Predictions of a model fitted to DFT for possibly hypothetical materials (not first-principles results).

| Crystal | Symmetry | Functional | Remark | Result |
|---|---|---|---|---|
| Sc₂Ni₄CsSb₃ | P4̄m2, tetragonal | ML-r²SCAN | - | reflectance (650 nm) 45 % |
| amorphous Si-Ti-H (37 at.% Ti and 24 at.% H, balance Si, mass density 2.522 g cm⁻³) | - | ML-r²SCAN+rVV10 | a learned potential made the glass; the potential biases the coordination | mean coordination 6 |